Approximate values from a learned model for materials that may not exist.

ML-GGA-PBEsol gives the (0001) facet of Sn4Cd2Al3 (R-3m, No. 166) a WF of 4.3 eV.